Machine-learning estimates, not calculations

We ran ML-estimated r2SCAN+rVV10 on bcc Mo(110) deposited on trigonal SrZn$_{2}$P$_{2}$(0001) (remark: this method failed a lab check: work of separation) and found that its interface separation energy is 2.52 J/m2.

When Fm-3m YP(100) on R3m InSe(0001) is calculated with ML-estimated r2SCAN+rVV10 (remark: this method failed a lab check: work of separation), the interface separation energy is 0.38 J/m2.

When hexagonal WN(10$\bar{1}$0) deposited on tetragonal Ag$_{4}$SiO$_{4}$(111) is calculated with ML-estimated r2SCAN+rVV10 (remark: this method failed a lab check: work of separation), the interface separation energy is 0.95 J/m2.

We ran ML-estimated r2SCAN+rVV10 on orthorhombic Fe$_{3}$C(010) deposited on hexagonal LaZn$_{5}$(11$\bar{2}$1) and found that its interface separation energy is 3.23 J/m2.